Y4CuSnAsSe9 (P-1), T = 300 K by ML-r²SCAN+rVV10 → isotope-pure lattice thermal conductivity (LTC) 0.8 W/mK
RbUTaO6 (Imma) by ML-r²SCAN → lattice contribution to the thermal conductivity at room temperature (directional average, single isotope per element, r2SCAN + BTE) 1.7 W/mK
ZnCrO3 (C2/c), T = 300 K by ML-r²SCAN+U → isotope-pure lattice thermal conductivity (LTC) 7 W/mK
Ca2TiSiO6 (P21), at 300 K by ML-r²SCAN → isotope-pure lattice thermal conductivity (LTC) 4 W/mK
Ac6Pu6ZnSiPtO27 (P-1), at 300 K by ML-r²SCAN+U → isotope-pure lattice thermal conductivity (LTC) 2.3 W/mK
Sr2Ba(BO3)2 (C2/m), T = 300 K by ML-r²SCAN → isotope-pure lattice thermal conductivity (LTC) 1.8 W/mK
Ce2ThS5 (Pnma), temperature: 300 by ML-r²SCAN → lattice contribution to the thermal conductivity at room temperature (directional average, single isotope per element, r2SCAN + BTE) 2.0 W/mK
Sr3Mo5Pb2O20 (P1), at 300 K by ML-r²SCAN → isotope-pure lattice thermal conductivity (LTC) 0.9 W/mK
MgHfN2 (P31c), temperature: 300 by ML-r²SCAN → lattice contribution to the thermal conductivity at room temperature (directional average, single isotope per element, r2SCAN + BTE) 21 W/mK
SrGa2O4 (P21/m) by ML-r²SCAN → lattice contribution to the thermal conductivity at room temperature (directional average, single isotope per element, r2SCAN + BTE) 9 W/mK
NbLaO4 (C2/m), at 300 K by ML-r²SCAN → isotope-pure lattice thermal conductivity (LTC) 4 W/mK
InNO4·H2O (P-1), T = 300 K by ML-r²SCAN → isotope-pure lattice thermal conductivity (LTC) 2.1 W/mK
Fe4W2O9 (C2/c), T = 300 K by ML-r²SCAN+U → isotope-pure lattice thermal conductivity (LTC) 4 W/mK
Ca4In2Ga2Se5S5 (Cmc21), T = 300 K by ML-r²SCAN → isotope-pure lattice thermal conductivity (LTC) 1.2 W/mK
Y2In6C3N4 (C2), T = 300 K by ML-r²SCAN → isotope-pure lattice thermal conductivity (LTC) 8 W/mK
Li3HfSc4Sb4Ir4 (P-4m2), T = 300 K by ML-r²SCAN → isotope-pure lattice thermal conductivity (LTC) 5 W/mK
MgSc2Te4 (C2/m) by ML-r²SCAN+rVV10 → lattice contribution to the thermal conductivity at room temperature (directional average, single isotope per element, r2SCAN + BTE) 3.0 W/mK
Rb2AgAlO3 (Cmme), T = 300 K by ML-r²SCAN → isotope-pure lattice thermal conductivity (LTC) 1.7 W/mK
Na2MnCr4In2F20 (C2), T = 300 K by ML-r²SCAN+U → isotope-pure lattice thermal conductivity (LTC) 1.2 W/mK
AlInGe5Te6Se3 (P-1), T = 300 K by ML-r²SCAN+rVV10 → isotope-pure lattice thermal conductivity (LTC) 1.3 W/mK
MgZrNi4SnO11 (R-3) by ML-r²SCAN+rVV10 → lattice contribution to the thermal conductivity at room temperature (directional average, single isotope per element, r2SCAN + BTE) 8 W/mK
AuZr7O16 (P1), T = 300 K by ML-r²SCAN → isotope-pure lattice thermal conductivity (LTC) 5 W/mK
In6O8(O2) (I41/amd), at 300 K by ML-r²SCAN → isotope-pure lattice thermal conductivity (LTC) 4 W/mK
KFe(SO4)F (P-1), T = 300 K by ML-r²SCAN+U → isotope-pure lattice thermal conductivity (LTC) 1.2 W/mK